Neural-network predictions for known or invented materials (not first-principles results)

C3Sc9F6N3Se2Fe2 (P222_1), neutral missing C atom (VC), C-rich by ML-r²SCAN+U+rVV10 => formation energy 1.3 eV
Co2CrSi (I4/mmm), neutral Cr vacancy, Cr-rich by ML-r2SCAN => formation energy 1.2 eV
double perovskite InSr2NbO6 (P2_1/c), neutral missing O atom (VO), O-rich by ML-r2SCAN => formation energy 5.1 eV
IrGa13 (C2/m), neutral missing Ga atom (VGa), Ga-rich by ML-r2SCAN => formation energy 0.2 eV
MnPd8 (I4/mmm), neutral Mn vacancy, Mn-rich by ML-r2SCAN => formation energy 3.0 eV
Er7RuI12 (R-3), neutral missing Er atom (VEr), Er-rich by ML-r²SCAN+rVV10 => formation energy 1.4 eV
Th4Te3 (Pnnm), neutral Th vacancy, Th-rich by ML-r²SCAN+rVV10 => formation energy 1.2 eV
Tb4Ho2Cu6Hg3 (P3), neutral missing Tb atom (VTb), Tb-rich by ML-r2SCAN => formation energy 2.4 eV
In3ScO6 (Ia-3), neutral missing O atom (VO), O-rich by ML-r2SCAN => formation energy 4.5 eV
Zn9Al4Sb4Se9 (I-4), neutral Se vacancy, Se-rich by ML-r2SCAN => formation energy 3.8 eV
Mg2Ni5AlSi2 (P4/mbm), neutral missing Mg atom (VMg), Mg-rich by ML-r2SCAN => formation energy 1.9 eV
Hg2CdZnS4 (I-42m), neutral missing Zn atom (VZn), Zn-rich by ML-r2SCAN => formation energy 3.8 eV
ZnMn3O10 (P4_2/mmc), neutral missing O atom (VO), O-rich by ML-r²SCAN+U => formation energy 0.1 eV
Ti3VGa2P2 (P3m1), neutral missing Ga atom (Va_Ga), Ga-rich by ML-r2SCAN => formation energy 2.2 eV
Pt3In (Pm-3m), neutral missing Pt atom (VPt), Pt-rich by ML-r2SCAN => formation energy 1.0 eV
La3AuN (Pm-3m), neutral missing N atom (VN), N-rich by ML-r2SCAN => formation energy 3.5 eV
YSnO2N (P6_3cm), neutral missing N atom (VN), N-rich by ML-r2SCAN => formation energy 2.8 eV
MgMoO4 (P2_1/c), neutral missing O atom (VO), O-rich by ML-r2SCAN => formation energy 4.8 eV
LiSrNi4Cr4Si5O20(AsO4) (C2), neutral missing O atom (VO), O-rich by ML-r²SCAN+U => formation energy 2.9 eV
Ca5Si8O21 (C2/c), neutral Si vacancy, Si-rich by ML-r2SCAN => formation energy 12.2 eV
Sr3GaFe3I6O24 (P-1), neutral missing Fe atom (VFe), Fe-rich by ML-r2SCAN => formation energy 6.8 eV
BaCa2Ga4 (Immm), neutral missing Ga atom (VGa), Ga-rich by ML-r2SCAN => formation energy 1.4 eV
Ca2GaSi3 (Imm2), neutral missing Si atom (VSi), Si-rich by ML-r2SCAN => formation energy 0.3 eV
Y6PtAs2S3 (C2/m), neutral S vacancy, S-rich by ML-r2SCAN => formation energy 5.0 eV